Sn7Ga2Bi2 (space group C2/m)
functional: ML-r2SCAN
imaginary part of the relative permittivity at 633 nm: 25.6

orthorhombic SrCa₅ (space group Cmmm, orthorhombic)
functional: ML-r2SCAN
imaginary part of the relative permittivity at 633 nm: 3.7

orthorhombic Ag₃Sn₆As (space group Pmc2₁, orthorhombic)
functional: ML-r2SCAN
imaginary part of the relative permittivity at 633 nm: 24.3

Mo2LaNi4Ge2Si2 (space group Immm)
functional: ML-r2SCAN
imaginary part of the relative permittivity at 633 nm: 20.1

orthorhombic TiSb (space group Fmmm, orthorhombic)
functional: ML-r2SCAN
imaginary part of the relative permittivity at 633 nm: 18.5

cubic Ca₃Ni₄In₄ (space group I-43m, cubic)
functional: ML-r2SCAN
imaginary part of the relative permittivity at 633 nm: 14.0

orthorhombic Au₈Ru₂Si (space group Immm, orthorhombic)
functional: ML-r2SCAN
imaginary part of the relative permittivity at 633 nm: 23.0

BaSrZn4CuSb3 (space group Pm)
functional: ML-r2SCAN
imaginary part of the relative permittivity at 633 nm: 17.5

cubic NbFe₄Ni (space group F-43m, cubic)
functional: ML-r2SCAN
imaginary part of the relative permittivity at 633 nm: 28.8

tetragonal Y₂CoNiGa₁₀ (space group P4/mmm, tetragonal)
functional: ML-r2SCAN
imaginary part of the relative permittivity at 633 nm: 30.1

orthorhombic Nb₁₂RhPt₃ (space group Pmmm, orthorhombic)
functional: ML-r2SCAN
imaginary part of the relative permittivity at 633 nm: 37.6

Ca3ZrAl4 (space group P4/mmm)
functional: ML-r2SCAN
imaginary part of the relative permittivity at 633 nm: 22.8